Estimated by a model fitted to DFT

## P-6m2 MoP(10-10) on P6/mmm HfB2(11-20)
estimated r2SCAN+rVV10 results
work of separation: 2.99 J/m^2

## SrPd2(100) (Fd-3m)/SrSnO3(010) (Pnma) interface
estimated r2SCAN+rVV10 results
remark: this method failed a lab check: work of separation
work of separation: 2.09 J/m^2

## LiZn(110) (Fd-3m)/SrNb2O6(010) (P21/c) interface
estimated r2SCAN+rVV10 results
remark: this method failed a lab check: work of separation
work of separation: 1.24 J/m^2

## GeTe(110) (Fm-3m)/BaTiO3(210) (P4mm) interface
estimated r2SCAN+rVV10 results
work of separation: 0.79 J/m^2

## VB(010) (Cmcm)/Pd3B(001) (Pnma) interface
estimated r2SCAN+rVV10 results
work of separation: 4.24 J/m^2

## Sn(110) (I41/amd)/GeO2(100) (P42/mnm) interface
estimated r2SCAN+rVV10 results
remark: this method failed a lab check: work of separation
work of separation: 0.4 J/m^2

## Ti3InN(100) (Pm-3m)/NbIr(110) (P4/mmm) interface
estimated r2SCAN+rVV10 results
work of separation: 4.2 J/m^2

## Pm-3m TiRe(100) on I4/mmm In(101)
estimated r2SCAN+rVV10 results
work of separation: 3.43 J/m^2

## P-3m1 TiSe2(0001) on P4/mmm Ba2Nb5O9(001)
estimated r2SCAN+rVV10 results
work of separation: 1.3 J/m^2

## Pm-3m PdCu3(100) on R-3c LaCuO3(11-20)
estimated r2SCAN+rVV10 results
work of separation: 2.58 J/m^2

## Ti2AlC(0001) (P63/mmc)/CaSnO3(10-14) (R-3) interface
estimated r2SCAN+rVV10 results
remark: this method failed a lab check: work of separation
work of separation: 3.75 J/m^2

## Pm-3m RuAl(110) on Im-3m Nb(110)
estimated r2SCAN+rVV10 results
work of separation: 4.74 J/m^2

## VB(101) (CrB type) covered by Hf(0001)
estimated r2SCAN+rVV10 results
remark: this method has passed no lab check, and failed one on pairs that react
work of separation: 4.56 J/m^2

## Yb(111) (Fm-3m)/DyH2(111) (Fm-3m) interface
estimated r2SCAN+rVV10 results
work of separation: 1.46 J/m^2

## TiO2-terminated BaTiO3(001) (cubic perovskite type) covered by Cu(111)
estimated r2SCAN+rVV10 results
remark: this method failed a lab check: a work of adhesion's change between two substrates
work of separation: 1.17 J/m^2

## CdTe(100) (F-43m)/ErAuSn(110) (F-43m) interface
estimated r2SCAN+rVV10 results
work of separation: 1.16 J/m^2

## Pd3Te2(110) (Cmcm)/ScPt3(100) (Pm-3m) interface
estimated r2SCAN+rVV10 results
work of separation: 2.89 J/m^2

## Pnnm In4Te3(010) on C2/c SrAl4O7(001)
estimated r2SCAN+rVV10 results
work of separation: 0.57 J/m^2

## P4/nmm ZrSiS(001) on P4/nmm ThOS(001)
estimated r2SCAN+rVV10 results
remark: this method failed a lab check: work of separation
work of separation: 0.32 J/m^2

## Ag(111) (Fm-3m)/Bi2Al4O9(010) (Pbam) interface
estimated r2SCAN+rVV10 results
remark: this method failed a lab check: work of separation
work of separation: 0.34 J/m^2

## Fm-3m KBr(110) on P-3m1 HfSe2(0001)
estimated r2SCAN+rVV10 results
work of separation: 0.21 J/m^2

## LaZn5(10-10) (P6/mmm)/As(0001) (R-3m) interface
estimated r2SCAN+rVV10 results
work of separation: 1.4 J/m^2

## Sr-terminated SrMoO3(001) (cubic perovskite type) covered by Pt3Sn(111)
estimated r2SCAN+rVV10 results
remark: this method has passed no lab check, and failed one on pairs that react
work of separation: 1.55 J/m^2

## Cmcm CaSO4(010) on P4/nmm SrHBr(001)
estimated r2SCAN+rVV10 results
work of separation: 0.22 J/m^2

## Sr2Si(100) (Pnma)/TeO3(01-12) (R-3c) interface
estimated r2SCAN+rVV10 results
work of separation: 4.52 J/m^2

## Sr2GeSe4(010) (Ama2)/Ga7Te10(01-12) (R32) interface
estimated r2SCAN+rVV10 results
work of separation: 0.59 J/m^2

## K2PtS2(001) (Immm)/ZrO2(100) (P42/nmc) interface
estimated r2SCAN+rVV10 results
work of separation: 0.54 J/m^2

## BaF2(110) (Fm-3m)/CuGaSe2(110) (I-42d) interface
estimated r2SCAN+rVV10 results
work of separation: 0.41 J/m^2

## Pnma Ni2Ge(001) on Pnma YAlO3(001)
estimated r2SCAN+rVV10 results
remark: this method failed a lab check: work of separation
work of separation: 1.64 J/m^2

## I41/amd Mo2N(001) on Im-3m W(100)
estimated r2SCAN+rVV10 results
work of separation: 4.7 J/m^2

## V2C(010) (Pbcn)/Ta(100) (Im-3m) interface
estimated r2SCAN+rVV10 results
work of separation: 4.76 J/m^2

## Au(100) (Fm-3m)/Nb2Se3(10-1) (P21/m) interface
estimated r2SCAN+rVV10 results
work of separation: 0.98 J/m^2